Estimated by a model fitted to DFT

1. scandium diboride (11-20) with a zirconium trialuminide (001) overlayer: ML-estimated r2SCAN+rVV10 work of separation 3.06 J/m²
2. nickel disilicide (111) with a chromium monoboride (111) overlayer: ML-estimated r2SCAN+rVV10 work of separation 2.95 J/m²
3. Ir(111) on Mo5Si3(101) (W5Si3 structure): ML-estimated r2SCAN+rVV10 (remark: this method has passed no lab check, and failed one on pairs that react) work of separation 5 J/m²
4. platinum silicide (101) with a Ru2Si(001) overlayer: ML-estimated r2SCAN+rVV10 work of separation 3.44 J/m²
5. PtIn2(111) with an YGe3(010) overlayer: ML-estimated r2SCAN+rVV10 work of separation 2.12 J/m²
6. V3Sb(100) with a LuPd(100) overlayer: ML-estimated r2SCAN+rVV10 work of separation 3.51 J/m²
7. PtSn(10-11) with a tin(110) overlayer: ML-estimated r2SCAN+rVV10 work of separation 2.2 J/m²
8. P-6m2 ZrTe(10-11) on Pm-3m RbCaF3(110): ML-estimated r2SCAN+rVV10 (remark: this method failed a lab check: work of separation) work of separation 1.03 J/m²